Machine-learning estimates for real and hypothetical materials

We ran ML-r²SCAN on the Mn-Tl compound Mn5Tl3 (Cmmm) and found that its bulk modulus is 58 GPa.